Neural-network predictions

YScO4 in Cm, Cl-for-O substitution
functional: ML-DD-RSH-CAM
remark: further charges may be stable
ε(+/0) − Ev: 3.2 eV

Au(111) on Nb2O5(111) (B-type pentoxide structure)
functional: ML-r2SCAN+rVV10 with HSE06 band edges
n-type Schottky barrier height: 1.0 eV